README: all listed values are machine-learned estimates of what the stated method would give and should not be cited as calculations or measurements. Some random noise has been added.

For Bi occupying one B site directly beside an empty N lattice site in BN (P63/mmc) (remark: all defects neutral), the ML-HSE06 defect-defect binding energy is 5.2 eV.
We report the ML-r2SCAN+rVV10 relaxed separation work (lower of the values for leaving the impurity on the film or on the substrate) for the Nb(110)/Ti-ended 211 MAX-type Ti2AlN(0001) junction incorporating an amount of B equivalent to 1 ML (remark: this method has passed no lab check, and failed one on pairs that react) as 6.0 J/m2.
The binding energy (separated minus paired, all defects neutral) that ML-HSE06 assigns to the 1NN complex of a single Fe atom replacing In with Au occupying one In site in In2O3 (Ia-3) is 0.2 eV.
With the ML-HSE06 functional, the defect-pair binding energy for the 1NN complex of N occupying one P site with the Ba-on-In substitution in InP (F-43m) (remark: all defects neutral) works out to 1.0 eV.
Density functional theory with ML-r2SCAN puts the energy of segregation (dopant at the optimal interface site minus dopant in the semiconductor) for the PdSn/Si(111) interface with Sc at an interstitial site (remark: an idealized interface) at about -2.29 eV.
Using ML-r2SCAN+rVV10, we find that the work of separation (relaxed, with the impurity staying on whichever surface gives the lower energy) for the Sr(001)/TiC(001) (rock salt structure) boundary decorated with 2.7e14 S atoms per square centimetre (remark: this method has passed no lab check, and failed one on pairs that react) is about 0.73 J/m².
Result for the Mg_Si substitutional defect placed at the Zn (hcp)-on-Si(001) interface (remark: an idealized interface), ML-r2SCAN level, interfacial dopant segregation energy: -2.60 eV.
The binding energy (cost of moving the two defects far apart, all species neutral) that ML-HSE06 assigns to SiGe, ordered as zinc blende (the real alloy is random) with interstitial Hf sitting right next to one As atom in place of a host Si atom is about 0.6 eV.
In ML-HSE06, the defect-pair binding energy associated with the Ru interstitial paired with the C-on-Si substitution at nearest-neighbour distance in SiGe (remark: all defects neutral) is about -0.1 eV.
